Estimated by a model fitted to DFT

According to estimated r2SCAN+rVV10, Immm Na2PtO2(001) on Fm-3m KCl(110) has a work of separation of 0.48 J/m².

According to estimated r2SCAN+rVV10, P4132 Nb3Al2C(100) on P4/mmm MnGa(001) has a work of separation of 3.8 J/m².

According to estimated r2SCAN+rVV10, monoclinic Nb<sub>6</sub>C<sub>5</sub> (11-1) deposited on hexagonal Mg (10-10) has a work of separation of 2.99 J/m².

At the estimated r2SCAN+rVV10 level, cubic VRh<sub>3</sub> (100) deposited on cubic PrCd (100) shows a work of separation of 4.1 J/m².

According to estimated r2SCAN+rVV10, cubic YB<sub>6</sub> (110) deposited on hexagonal InGaO<sub>3</sub> (11-20) (remark: this method failed a lab check: work of separation) has a work of separation of 2.47 J/m².

According to estimated r2SCAN+rVV10, tetragonal Ti<sub>5</sub>Te<sub>4</sub> (110) deposited on cubic HoMg (100) has a work of separation of 1.72 J/m².

At the estimated r2SCAN+rVV10 level, P63/mmc Nb2GaC(0001) on Cmcm CaTi2O4(021) shows a work of separation of 3.4 J/m².

At the estimated r2SCAN+rVV10 level, rhombohedral LaCuO<sub>3</sub> (11-20) deposited on monoclinic LaTaO<sub>4</sub> (100) (remark: this method failed a lab check: work of separation) shows a work of separation of 1.47 J/m².